Properties predicted by machine learning for known or invented materials (not simulated directly):

BaNi2As4 (Fddd) by ML-r²SCAN → average linear thermal expansivity at T = 300 K 12.8 ppm/K